{"compound": "SrLu2S4", "space_group": "No. 141", "method": "ML-hybrid DFT (HSE06)", "static ε_r": 12.5}
{"compound": "Cu2MnTe3", "space_group": "No. 11", "system": "(013) surface", "method": "ML-DFT (r2SCAN)", "work function [eV]": 5.03}
{"compound": "MgIn2Se4", "space_group": "No. 164", "method": "ML-HSE06+D3", "estimated E_gap [eV]": 1.20}
{"compound": "amorphous Zr oxynitride with 69% N", "method": "ML-r2SCAN+rVV10", "remark": "a learned potential made the glass", "formation energy [eV per atom]": -2.28}